Surrogate-model predictions

crystal; symmetry; system; functional; result
β-Ga2O3; C2/m; S on O's site next to Y on Ga's site; estimated hybrid DFT (HSE06); pair binding energy (> 0 is attractive) for (S_O–Y_Ga)^4+ from S_O^4+ + Y_Ga^0 0.05 eV
sapphire (alumina); -; F–Ti defect pair (F_i–Ti_Al); ML-estimated hybrid DFT (HSE06); pair binding energy (> 0 is attractive) for (Ti_Al–F_i)^2+ from Ti_Al^1+ + F_i^1+ -0.22 eV
germanium (Ge); -; O–Ba defect pair (O_i–Ba_Ge); estimated hybrid DFT (HSE06); pair binding energy (> 0 is attractive) for E_F at the CBM 0.5 eV
alpha-quartz silica; -; Zr–Na defect pair (Zr_Si–Na_Si); ML-hybrid DFT (HSE06); pair binding energy (> 0 is attractive) for neutral defects 1.18 eV
baddeleyite-type hafnium oxide; -; Y–Mn defect pair (Y_Hf–Mn_Hf); ML-estimated hybrid DFT (HSE06); pair binding energy (> 0 is attractive) for (Mn_Hf–Y_Hf)^2- from Mn_Hf^1- + Y_Hf^1- -0.01 eV
zinc telluride (ZnTe); -; C–In defect pair (C_i–In_Zn); estimated hybrid DFT (HSE06); pair binding energy (> 0 is attractive) for (In_Zn–C_i)^1- from In_Zn^1+ + C_i^2- 1.01 eV
β-Si3N4; P63/m; Ga on Si's site next to S on N's site; estimated hybrid DFT (HSE06); pair binding energy (> 0 is attractive) for E_F at the CBM -0.53 eV
indium phosphide (InP); -; Ti–Cd defect pair (Ti_In–Cd_In); ML-predicted hybrid DFT (HSE06); pair binding energy (> 0 is attractive) for (Cd_In–Ti_In)^0 from Cd_In^1- + Ti_In^1+ 0.34 eV
rhombohedral lanthanum aluminate; -; S–Ni defect pair (S_O–Ni_La); surrogate hybrid DFT (HSE06); pair binding energy (> 0 is attractive) for (Ni_La–S_O)^5+ from Ni_La^1+ + S_O^4+ 2.62 eV
zinc-blende silicon carbide; -; Na–vacancy defect pair (Na_i–V_C); surrogate hybrid DFT (HSE06); pair binding energy (> 0 is attractive) for neutral defects 1.33 eV
zircon-type hafnium silicate; -; vacancy–Ag defect pair (V_Si–Ag_Si); surrogate hybrid DFT (HSE06); pair binding energy (> 0 is attractive) for (Ag_Si–V_Si)^3- from Ag_Si^2- + V_Si^1- 0.71 eV
CuAu-I ordered InGaAs2; P-4m2; Nb–Al defect pair (Nb_Ga–Al_In), compositionally ordered alloy; ML-estimated hybrid DFT (HSE06); pair binding energy (> 0 is attractive) for E_F at the VBM -0.06 eV
zinc selenide (ZnSe); -; Be–Mg defect pair (Be_i–Mg_Zn); estimated hybrid DFT (HSE06); pair binding energy (> 0 is attractive) for (Mg_Zn–Be_i)^0 from Mg_Zn^0 + Be_i^0 0.14 eV
zinc-blende SiGe; F-43m; Bi on Si's site next to S on Si's site, an ordered alloy; estimated hybrid DFT (HSE06); pair binding energy (> 0 is attractive) for E_F at the CBM 0.44 eV
zinc oxide (ZnO); -; Li–vacancy defect pair (Li_i–V_O); ML-estimated hybrid DFT (HSE06); pair binding energy (> 0 is attractive) for (V_O–Li_i)^3+ from V_O^2+ + Li_i^1+ -0.88 eV
2H-tungsten disulfide; -; Cl–As defect pair (Cl_S–As_W); ML-estimated hybrid DFT (HSE06); pair binding energy (> 0 is attractive) for E_F at midgap 0.89 eV
aluminum nitride (AlN); -; N–C defect pair (N_Al–C_N); ML-predicted hybrid DFT (HSE06); pair binding energy (> 0 is attractive) for (C_N–N_Al)^4+ from C_N^1+ + N_Al^2+ + h⁺ 2.46 eV
gallium nitride (GaN); -; Cl–Fe defect pair (Cl_i–Fe_Ga); surrogate hybrid DFT (HSE06); pair binding energy (> 0 is attractive) for E_F at the VBM 0.38 eV
magnesium oxide (MgO); -; H–Ni defect pair (H_i–Ni_Mg); surrogate hybrid DFT (HSE06); pair binding energy (> 0 is attractive) for (Ni_Mg–H_i)^2- from Ni_Mg^1- + H_i^1- 0.36 eV
wurtzite beryllium oxide; -; N–Fe defect pair (N_i–Fe_Be); ML-hybrid DFT (HSE06); pair binding energy (> 0 is attractive) for (Fe_Be–N_i)^0 from Fe_Be^0 + N_i^0 1.74 eV
cubic diamond (carbon); -; P–Au defect pair (P_C–Au_C); ML-hybrid DFT (HSE06); pair binding energy (> 0 is attractive) for neutral defects 4.95 eV
gallium antimonide (GaSb); -; Si–Li defect pair (Si_Sb–Li_Ga); ML-estimated hybrid DFT (HSE06); pair binding energy (> 0 is attractive) for (Li_Ga–Si_Sb)^2- from Li_Ga^2- + Si_Sb^1- + h⁺ -0.23 eV
cuprite cuprous oxide; -; Ni–Fe defect pair (Ni_i–Fe_i); ML-hybrid DFT (HSE06); pair binding energy (> 0 is attractive) for (Fe_i–Ni_i)^2+ from Fe_i^1+ + Ni_i^1+ -0.06 eV
HZO (HfZrO4); Pc; Zn–Ga defect pair (Zn_Hf–Ga_Hf), compositionally ordered alloy; ML-estimated hybrid DFT (HSE06); pair binding energy (> 0 is attractive) for (Ga_Hf–Zn_Hf)^1+ from Ga_Hf^0 + Zn_Hf^1+ 0.98 eV
silicon (Si); -; complex formed by an interstitial vanadium atom and a substitutional Al atom; ML-hybrid DFT (HSE06); pair binding energy (> 0 is attractive) for (Al_Si–vanadium_i)^2+ from Al_Si^1- + vanadium_i^2+ + h⁺ 1.19 eV
gallium arsenide (GaAs); -; Si–Al defect pair (Si_Ga–Al_Ga); ML-estimated hybrid DFT (HSE06); pair binding energy (> 0 is attractive) for neutral defects -0.02 eV
cubic Y2O3; Ia-3; In on Y's site next to interstitial Cl; surrogate hybrid DFT (HSE06); pair binding energy (> 0 is attractive) for (In_Y–Cl_i)^1+ from In_Y^0 + Cl_i^1+ 0.41 eV
monoclinic zirconia; -; W–Sr defect pair (W_Zr–Sr_Zr); estimated hybrid DFT (HSE06); pair binding energy (> 0 is attractive) for (Sr_Zr–W_Zr)^1- from Sr_Zr^2- + W_Zr^1+ 0.65 eV
hexagonal lanthanum oxide; -; Na–Ga defect pair (Na_La–Ga_O); surrogate hybrid DFT (HSE06); pair binding energy (> 0 is attractive) for neutral defects 4.99 eV
cubic boron nitride; -; Si–As defect pair (Si_B–As_N); surrogate hybrid DFT (HSE06); pair binding energy (> 0 is attractive) for neutral defects 0.15 eV